Properties predicted by machine learning for materials that may not exist (not simulated directly)

Calculations on SrSnO$_3$/CaHf$_{0.75}$Sn$_{0.25}$O$_3$, (001) orientation, at the in-plane lattice constant of NaNbO$_3$ with an ML model of a dielectric-dependent hybrid + spin-orbit coupling (remark: this method failed a lab check) yield a hole barrier from the first layer into the second of -0.3 eV.
Calculations on PbSnO$_3$/Ba$_{0.5}$Sr$_{0.5}$Sn$_{0.75}$Ge$_{0.25}$O$_3$, (001) orientation, at the in-plane lattice constant of PrScO$_3$ with an ML model of a dielectric-dependent hybrid + spin-orbit coupling (remark: this method failed a lab check) yield a hole barrier from the first layer into the second of 0.9 eV.
With an ML model of a dielectric-dependent hybrid + spin-orbit coupling, we obtain for CaSn$_{0.5}$Ge$_{0.5}$O$_3$/K$_{0.5}$Ag$_{0.5}$SbO$_3$, (001) orientation, at the in-plane lattice constant of SrTiO$_3$ (remark: this method failed a lab check) a hole barrier from the first layer into the second of -1.0 eV.
Calculations on PbZrO$_3$/BiInO$_3$, (001) orientation, at the in-plane lattice constant of Sr$_{0.5}$Pb$_{0.5}$SnO$_3$ with an ML model of a dielectric-dependent hybrid + spin-orbit coupling (remark: this method failed a lab check) yield a hole barrier from the first layer into the second of 0.1 eV.
With an ML model of a dielectric-dependent hybrid + spin-orbit coupling, we obtain for PbZr$_{0.5}$Hf$_{0.5}$O$_3$/KTaO$_3$, (001) orientation, at the in-plane lattice constant of LaIn$_{0.5}$Lu$_{0.5}$O$_3$ (remark: this method failed a lab check) a hole barrier from the first layer into the second of 0.6 eV.
Calculations on NaTaO$_3$/BaTiO$_3$, (001) orientation, at the in-plane lattice constant of SrTiO$_3$ with an ML model of a dielectric-dependent hybrid + spin-orbit coupling (remark: this method failed a lab check) yield a hole barrier from the first layer into the second of -0.7 eV.
Calculations on Ba$_{0.5}$Sr$_{0.5}$TiO$_3$/K$_{0.5}$Na$_{0.5}$Ta$_{0.5}$Sb$_{0.5}$O$_3$, (001) orientation, at the in-plane lattice constant of KTaO$_3$ with an ML model of a dielectric-dependent hybrid + spin-orbit coupling (remark: this method failed a lab check) yield a hole barrier from the first layer into the second of 0.8 eV.
Calculations on BiAlO3/LaScO3 on Sr0.5Pb0.5HfO3(001) with an ML model of a dielectric-dependent hybrid + spin-orbit coupling (remark: this method failed a lab check) yield a hole barrier from the first layer into the second of 0.7 eV.
With an ML model of a dielectric-dependent hybrid + spin-orbit coupling, we obtain for β-Al0.25In0.25Ga1.5O3/β-Al1.5Ga0.5O3 on β-Al0.5In0.25Ga1.25O3(001) (remark: this method failed a lab check) a hole barrier from the first layer into the second of 0.3 eV.
With an ML model of a dielectric-dependent hybrid + spin-orbit coupling, we obtain for AgNbO3/BiScO3 on LaScO3(001) (remark: this method failed a lab check) a hole barrier from the first layer into the second of 0.1 eV.
With an ML model of a dielectric-dependent hybrid + spin-orbit coupling, we obtain for β-(Al$_{0.75}$In$_{0.25}$)$_2$O$_3$/β-AlGaO$_3$, (001) orientation, at the in-plane lattice constant of β-Ga$_2$O$_3$ (remark: this method failed a lab check) a hole barrier from the first layer into the second of -0.2 eV.
Calculations on β-(Al$_{0.75}$In$_{0.25}$)$_2$O$_3$/β-(Al$_{0.375}$Ga$_{0.625}$)$_2$O$_3$, (001) orientation, at the in-plane lattice constant of β-In$_{0.5}$Ga$_{1.5}$O$_3$ with an ML model of a dielectric-dependent hybrid + spin-orbit coupling (remark: this method failed a lab check) yield a hole barrier from the first layer into the second of -0.3 eV.
With an ML model of a dielectric-dependent hybrid + spin-orbit coupling, we obtain for LaScO$_3$/NaTaO$_3$, (001) orientation, at the in-plane lattice constant of K$_{0.5}$Ag$_{0.5}$TaO$_3$ (remark: this method failed a lab check) a hole barrier from the first layer into the second of 0.1 eV.
With an ML model of a dielectric-dependent hybrid + spin-orbit coupling, we obtain for β-AlGaO$_3$/β-(Al$_{0.75}$Ga$_{0.25}$)$_2$O$_3$, (001) orientation, at the in-plane lattice constant of β-Ga$_2$O$_3$ (remark: this method failed a lab check) a hole barrier from the first layer into the second of 0.2 eV.
Calculations on SrZr0.25Hf0.75O3/KTaO3 on SrHf0.25Sn0.75O3(001) with an ML model of a dielectric-dependent hybrid + spin-orbit coupling (remark: this method failed a lab check) yield a hole barrier from the first layer into the second of -0.4 eV.
With an ML model of a dielectric-dependent hybrid + spin-orbit coupling, we obtain for SrZr$_{0.5}$Ti$_{0.5}$O$_3$/PbHfO$_3$, (001) orientation, at the in-plane lattice constant of Ca$_{0.5}$Pb$_{0.5}$HfO$_3$ (remark: this method failed a lab check) a hole barrier from the first layer into the second of -1.0 eV.
Calculations on SrSnO$_3$/Ba$_{0.5}$Sr$_{0.5}$Zr$_{0.25}$Hf$_{0.75}$O$_3$, (001) orientation, at the in-plane lattice constant of LaAlO$_3$ with an ML model of a dielectric-dependent hybrid + spin-orbit coupling (remark: this method failed a lab check) yield a hole barrier from the first layer into the second of -0.4 eV.
With an ML model of a dielectric-dependent hybrid + spin-orbit coupling, we obtain for PbTiO$_3$/CaZrO$_3$, (001) orientation, at the in-plane lattice constant of PbSnO$_3$ (remark: this method failed a lab check) a hole barrier from the first layer into the second of 1.5 eV.
With an ML model of a dielectric-dependent hybrid + spin-orbit coupling, we obtain for KTaO3/Ba0.5Sr0.5ZrO3 on SrHf0.5Sn0.5O3(001) (remark: this method failed a lab check) a hole barrier from the first layer into the second of 0.4 eV.
Calculations on PbTiO$_3$/K$_{0.5}$Ag$_{0.5}$SbO$_3$, (001) orientation, at the in-plane lattice constant of AgNbO$_3$ with an ML model of a dielectric-dependent hybrid + spin-orbit coupling (remark: this method failed a lab check) yield a hole barrier from the first layer into the second of 0.7 eV.
With an ML model of a dielectric-dependent hybrid + spin-orbit coupling, we obtain for β-(Al$_{0.75}$Ga$_{0.25}$)$_2$O$_3$/β-AlIn$_{0.25}$Ga$_{0.75}$O$_3$, (010) orientation, at the in-plane lattice constant of β-Ga$_2$O$_3$ (remark: this method failed a lab check) a hole barrier from the first layer into the second of 0.0 eV.
With an ML model of a dielectric-dependent hybrid + spin-orbit coupling, we obtain for β-(Al$_{0.125}$Ga$_{0.875}$)$_2$O$_3$/β-Al$_{0.75}$In$_{0.5}$Ga$_{0.75}$O$_3$, (010) orientation, at the in-plane lattice constant of β-Al$_{0.5}$Ga$_{1.5}$O$_3$ (remark: this method failed a lab check) a hole barrier from the first layer into the second of -0.1 eV.
With an ML model of a dielectric-dependent hybrid + spin-orbit coupling, we obtain for the Sr0.5Pb0.5Zr0.75Ti0.25O3/BiAl0.5Y0.5O3 heterojunction, (001) orientation, at the in-plane lattice constant of Ba0.5Pb0.5TiO3 (remark: this method failed a lab check) a hole barrier from the first layer into the second of 0.3 eV.
With an ML model of a dielectric-dependent hybrid + spin-orbit coupling, we obtain for the BiAl0.75Sc0.25O3/NaSbO3 heterojunction, (001) orientation, at the in-plane lattice constant of CaZr0.5Ti0.5O3 (remark: this method failed a lab check) a hole barrier from the first layer into the second of 1.5 eV.